Task: estimate the ML-r²SCAN+U result for Cu2Fe5Zn3Mg30O40 in Cm, monoclinic (remark: without LO-TO splitting).
Answer: highest zone-center phonon 647 cm⁻¹

Q: What does ML-r²SCAN+rVV10 give for bilayer CrGeS3 (remark: this method failed a lab check)?
A: The work of separation is 0.282 J/m².

Q: What does ML-r²SCAN+rVV10 give for a-TiSi (atomic ratio Ti:Si = 61:39, 2.537 g/cm3) (remark: a learned potential made the glass)?
A: The formation energy is -0.34 eV/atom.

Task: estimate the ML-r²SCAN with HSE06 band edges result for Re on W's site in BaWO4 in P21/c (in the growth that favours it most) (remark: further charges may be stable).
Answer: formation energy with Fermi level in mid gap 0.01 eV